Estimates, from a fitted model

Re: ML-estimated C_11 of Zn0.9O0.1
It's 176 GPa.
Re: ML-estimated C_11 of GeB2Mo5
It's 411 GPa.
Re: ML-estimated C_11 of SbCoNi
It's 195 GPa.
Re: ML-estimated C_11 of Ti1.4Al0.6
It's 185 GPa.
Re: ML-estimated C_11 of Nb0.21Mo0.79
It's 412 GPa.